Machine-learning estimates (not simulated directly)

| Formula | Functional | Result |
|---|---|---|
| barium hydride (011) (Pnma) on top of germanium telluride (100) (Fm-3m) | ML-r2SCAN+rVV10 with HSE06 band edges | valence-band edge of BaH2 above that of GeTe -2.38 eV |
| R-3m RbLuO2(0001) on Pm-3m SrTiO3(110) | ML-r2SCAN+rVV10 with HSE06 band edges | valence-band edge of RbLuO2 above that of SrTiO3 2.53 eV |
| aluminum phosphide (100) (F-43m) on top of GeAsSe (001) (Pnna) | ML-r2SCAN+rVV10 with HSE06 band edges | valence-band edge of AlP above that of GeAsSe 0.62 eV |
| cesium oxide (0001) (R-3m) on top of cadmium sulfide (110) (F-43m) | ML-r2SCAN+rVV10 with HSE06 band edges | valence-band edge of Cs2O above that of CdS 2.09 eV |
| magnesium selenide (100) (Fm-3m) on top of magnesium silicide (111) (Fm-3m) | ML-r2SCAN+rVV10 with HSE06 band edges | valence-band edge of MgSe above that of Mg2Si -1.93 eV |
| C2/c LiTa3O8(110) on Fd-3m La2Zr2O7(110) | ML-r2SCAN+rVV10 with HSE06 band edges | valence-band edge of LiTa3O8 above that of La2Zr2O7 -0.91 eV |
| InGaAs2 (100) (P-4m2) [zincblende (110)] on top of carbon (111) (Fd-3m) | ML-r2SCAN+rVV10 with HSE06 band edges | valence-band edge of InGaAs2 above that of C 0.48 eV |
| germanium dioxide (110) (P42/mnm) on top of Bi2TeO6 (010) (Cmce) | ML-r2SCAN+rVV10 with HSE06 band edges | valence-band edge of GeO2 above that of Bi2TeO6 -0.24 eV |
| copper(I) chloride (110) (F-43m) on top of strontium titanate (110) (Pm-3m) | ML-r2SCAN+rVV10 with HSE06 band edges | valence-band edge of CuCl above that of SrTiO3 1.95 eV |
| Ag2BaS2 (0001) (P-3m1) on top of alumina (0001) (R-3c) | ML-r2SCAN+rVV10 with HSE06 band edges | valence-band edge of Ag2BaS2 above that of Al2O3 1.29 eV |
| cadmium germanium arsenide (101) (I-42d) on top of Ba4Sb2O (101) (I4/mmm) | ML-r2SCAN+rVV10 with HSE06 band edges | valence-band edge of CdGeAs2 above that of Ba4Sb2O -0.26 eV |
| sodium chloride (100) (Fm-3m) on top of SiC2N4 (100) (Pn-3m) | ML-r2SCAN+rVV10 with HSE06 band edges | valence-band edge of NaCl above that of SiC2N4 -0.89 eV |